Estimates, from a fitted model

# ML-estimated Debye characteristic temperature [K]; ML-estimated volume modulus [GPa]; ML-estimated temperature of fusion [kelvin]
Mo5P0.3B2.7 545, 298, 2500
Y1.62O0.38 308, 64, 1900
Ga1 Ni1 Te1 238, 58, 1100
C2 Si1 W5 392, 333, 2600
Mn1 Nb5 Sn2 322, 166, 1900
Y3Cu4Pb4 244, 75, 1300
CuBr0.03I0.97 167, 36.8, 870
B1 Fe2 Ir3 326, 286, 1700
As2 Au2 Ba1 188, 64, 1300
Ga2RhSe 271, 100, 1100
Ge2 Ni5 Si1 381, 176, 1300
Fe2 Ge1 362, 155, 1200
Ga0.0288Ir0.58Rh0.3312Se2 237, 114, 1400
Er1 In2 Os3 243, 179, 2100
Ru2.3V2.7Si3 472, 219, 1900
K3Si4Ni 297, 26.3, 1000